Properties predicted by machine learning for known or invented materials.

ML-r2SCAN meta-GGA predicts that the (010) surface of AuSr3IrO6 (C2/c) (from the bulk band edges) has an ionisation energy of 2.50 eV.